Wherever a method is named below, the value is a machine-learned estimate of what it would give, not a calculation or measurement. Some random noise has been added.

ML-estimated HSE06 predicts the binding energy (neutral pair relative to its separate neutral parts, positive if bound) for one F atom in an interstitial position and substitutional Si on the As site in adjacent positions in the zinc-blende AlAs lattice to be 0.9 eV.
Here the neutral binding energy (referenced to the two isolated neutral defects, positive if pairing is favoured) for the first-neighbour pair formed by an interstitial Co atom and the vanadium-on-Ge substitution in SiGe is given by ML-estimated HSE06 as about 1.18 eV.
ML-estimated HSE06 pair binding energy (neutral charge states, negative if unbound) for a defect pair in SiGe, ordered as zinc blende (the real alloy is random) with one Mn atom in place of a host Ge atom next to an interstitial Hf atom: 2.5 eV.
The ML-estimated r2SCAN prediction for the segregation energy (negative when the best interface site is more stable than a site inside the semiconductor) of an interstitial Hf atom at an interface site in the ScSi/SiGe(001) stack (remark: an idealized interface) is about -2.6 eV.
Based on ML-estimated r2SCAN+rVV10, the relaxed adhesion energy (work per area to split the interface, minimized over which surface keeps the impurity) for the Co(0001)/ZrO2(001) (baddeleyite structure) interface after the addition of C impurities at 3.7e14 cm⁻² (remark: this method failed a lab check: a work of adhesion's change between two substrates) is estimated at 1.3 J/m².
The short answer is that the ML-estimated r2SCAN interfacial segregation energy (energy at the preferred interface site, taking the semiconductor interior as zero) for the Mo3Si (A15)/Ge(111) interface with one S atom in an interstitial position (remark: an idealized interface) is -1.8 eV.
We consider an interstitial Cu atom attached to a cluster of three Be substituted next to a vacancy in silicon (remark: all defects neutral), for which the ML-estimated HSE06 interstitial trapping energy is 2.3 eV.
In ML-estimated HSE06, the pairing energy (isolated neutral defects minus neutral pair, positive if bound) associated with the nearest-neighbour pair of a single Y atom replacing Si and Mn at a site normally held by Ge in SiGe is 2.07 eV.
What does ML-estimated r2SCAN give for the interface segregation energy (lowest-energy interface site minus semiconductor bulk site) of one O atom in an interstitial position at the Si(110) face beneath a layer of NiP3 (remark: an idealized interface)? about -0.56 eV.
Based on ML-estimated r2SCAN, the interfacial segregation energy (energy at the preferred interface site, taking the semiconductor interior as zero) for the HfN (rock salt)/SiGe(110) interface with Zn substituting for Si (remark: an idealized interface) is estimated at 0.0 eV.
The best-site segregation energy (interface minus semiconductor interior) that ML-estimated r2SCAN assigns to the Nb3Ga2/Si(110) heterointerface hosting Se at a site normally held by Si (remark: an idealized interface) is -2.24 eV.
We consider interstitial Pt attached to a vacancy with four Be on neighbouring lattice sites in silicon, for which the ML-estimated HSE06 capture energy (drop in energy on adding one neutral interstitial to the neutral cluster) is 2.7 eV.
The short answer is that the ML-estimated HSE06 binding energy (energy released when two neutral defects form a neutral pair) for an extra Co atom between lattice sites next to an interstitial Ta atom in Si is 1.30 eV.
Our ML-estimated HSE06 estimate of the pair binding energy (neutral charge states, negative if unbound) for the Fe_i defect directly beside C occupying one O site in anatase TiO2 is 3.9 eV.
The ML-estimated r2SCAN number for the segregation energy of an interface between TiSi and Ge(111) containing one Zn atom in place of a host Ge atom (remark: an idealized interface) is -0.6 eV.
The ML-estimated r2SCAN interface segregation energy (referenced to the dopant inside the semiconductor, negative if the best interface site attracts it) for substitutional In at the plane of contact between ScCo and Si(110) (remark: an idealized interface) is -1.1 eV.
Next is a film of Bi(0001) on tungsten carbide-type TaN(10-10) with 7.9 H atoms per square nanometre at the interface (remark: not checked against measurements), where ML-estimated r2SCAN puts the work of separation (relaxed, with the impurity staying on whichever surface gives the lower energy) at about 0.2 J/m2.
Density functional theory with ML-estimated HSE06 puts the cumulative binding energy for a dopant-vacancy complex of composition B2BiV in germanium (remark: all defects neutral) at about 2.0 eV.
